Wherever a method is named below, the value is a machine-learned estimate of what it would give, not a calculation or measurement. Some random noise has been added.

Our ML-estimated r2SCAN meta-GGA estimate of the segregation energy (energy change on moving the dopant from inside the semiconductor to its most stable interface site) for the nitrogen interstitial at the boundary between Si(110) and a film of NiSi<sub>2</sub> (remark: an idealized interface) is -1.8 eV.
For the Ge_Si substitutional defect at the plane of contact between Li and Si(111) (remark: an idealized interface), ML-estimated r2SCAN meta-GGA gives the interfacial segregation energy as -0.2 eV.
If ML-estimated r2SCAN meta-GGA is used for NbNi<sub>3</sub> on SiGe(100) with a substitutional arsenic atom at the interface (remark: an idealized interface), the resulting bulk-to-interface transfer energy (dopant energy at the best interface site minus that in the semiconductor) is -0.8 eV.
The ML-estimated r2SCAN meta-GGA number for the segregation energy (energy change on moving the dopant from inside the semiconductor to its most stable interface site) of cobalt at an interstitial site at the boundary between SiGe(110) and a film of YGa<sub>6</sub> (relaxed from COD 1523759) (remark: an idealized interface) is -2.0 eV.
The entry for the NbH<sub>2</sub>/Si(110) heterointerface hosting one tellurium atom in place of a host Si atom (remark: an idealized interface) records the ML-estimated r2SCAN meta-GGA segregation energy as -1.5 eV.
Next is an extra tantalum atom between lattice sites at the Si(110) face beneath a layer of WGe<sub>2</sub> (remark: an idealized interface), where ML-estimated r2SCAN meta-GGA puts the interface segregation energy at -1.42 eV.
If ML-estimated r2SCAN meta-GGA is used for an interstitial copper atom at the interface between a-Dy<sub>2</sub>O<sub>3</sub> and SiGe(100) (remark: an idealized interface; a learned potential made the glass), the resulting bulk-to-interface transfer energy (dopant energy at the best interface site minus that in the semiconductor) is about -1.08 eV.
Checked the ML-estimated r2SCAN meta-GGA dopant segregation energy (best interface site relative to the semiconductor interior, negative if the interface is preferred) for a substitutional sulfur atom where YIn<sub>3</sub> (relaxed from COD 1539399) meets Si(100) (remark: an idealized interface) and got -2.8 eV.
What does ML-estimated r2SCAN meta-GGA give for the segregation energy (final minus initial energy as the dopant leaves the semiconductor interior for the best interface site) of one cobalt atom in an interstitial position at the plane of contact between ScRh<sub>3</sub> and Si(100) (remark: an idealized interface)? -1.7 eV.
The ML-estimated r2SCAN meta-GGA functional places the interface segregation energy for a single manganese interstitial at the junction of SrGe and Si(110) (remark: an idealized interface) at about -1.4 eV.
The bulk-to-interface transfer energy (dopant energy at the best interface site minus that in the semiconductor) that ML-estimated r2SCAN meta-GGA assigns to aluminum on the Ge sublattice where ScB<sub>12</sub> (relaxed from COD 1511397) meets Ge(110) (remark: an idealized interface) is -0.5 eV.
For an extra cobalt atom between lattice sites at an interface site in the EuSi<sub>2</sub> (ThSi2 type)/SiGe(100) stack (remark: an idealized interface), we find the ML-estimated r2SCAN meta-GGA segregation energy (minimum dopant energy over interface sites minus its energy within the semiconductor) to be about -2.1 eV.
The table lists the ML-estimated r2SCAN meta-GGA segregation energy (dopant energy at the best interface site minus that inside the semiconductor) for substitutional magnesium at the interface between a-HfO<sub>1.22</sub>N<sub>0.52</sub> and SiGe(100) (remark: an idealized interface; a learned potential made the glass) as about -1.3 eV.
At the ML-estimated r2SCAN meta-GGA level, the segregation energy (final minus initial energy as the dopant leaves the semiconductor interior for the best interface site) for scandium at an interstitial site sitting between the TaGe<sub>2</sub> film and the Si(100) surface (remark: an idealized interface) is -2.2 eV.
The short answer is that the ML-estimated r2SCAN meta-GGA segregation energy (dopant energy at the best interface site minus that inside the semiconductor) for the a-SiO<sub>2</sub>/SiGe<sub>3</sub>(001) heterointerface hosting the Ni_i defect (remark: an idealized interface; a learned potential made the glass) is about -0.2 eV.
Going by ML-estimated r2SCAN meta-GGA, the minimum segregation energy (interface minus semiconductor interior, at the most favourable site) for a single manganese interstitial at the plane of contact between WB and Si(100) (remark: an idealized interface) should be -3.2 eV.
